Estimates, from a fitted model

Datasheet — triclinic H2PdSe2O8 (P-1)
ML-estimated volume per atom ........ 13.51 Å³

# room-temperature ML-estimated volume per atom for AlSeBr6.65I0.35
value = '33.8 Å³'